Neural-network predictions for possibly hypothetical materials (not simulated directly):

bilayer Ga2S5
functional: ML-r2SCAN+rVV10
remark: this method failed a lab check
interfacial work of separation: 0.294 J/m2

tetragonal Sn<sub>2</sub>InAu<sub>3</sub> (I4/mmm)
functional: ML-r2SCAN
heat of formation: -0.12 eV per atom

largely disordered Fe<sub>3</sub>Mo/a-HfO<sub>2</sub> gate stack
functional: ML-r2SCAN
remark: a learned potential made the glass
unrelaxed W<sub>ad</sub>: 2.66 J/m2

platinum, Re at infinite dilution
functional: ML-r2SCAN
solution energy E<sub>sol</sub> (elemental solute reference): -0.69 eV

orthorhombic disilicon carbide (Pna2<sub>1</sub>), neutral vacant C site, C-rich chemical potentials
functional: ML-r2SCAN
formation energy: 2.89 eV

amorphous (TiO<sub>2</sub>)<sub>0.726</sub>(GeO<sub>2</sub>)<sub>0.221</sub>(Ta<sub>2</sub>O<sub>5</sub>)<sub>0.053</sub>
functional: ML-r2SCAN+rVV10
remark: a learned potential made the glass
formation energy: -2.93 eV per atom

crystalline PtMoN<sub>2</sub>/a-Al<sub>2</sub>O<sub>3</sub> gate stack, interfacial oxygen 4.5 nm⁻²
functional: ML-r2SCAN
remark: a learned potential made the glass
unrelaxed W<sub>ad</sub>: 2.76 J/m2

NaLi15Ta16O48 (P-1)
functional: ML-r2SCAN
shear modulus: 68 GPa